Machine-learning estimates, not calculations

Crystal, Symmetry, Case, Functional, Remark, Transition level above valence band (+7/+5) [eV]
monoclinic HfO2, P21/c, C on Hf's site next to P on O's site, surrogate HSE06 hybrid DFT, shallow levels aren't counted, 0.96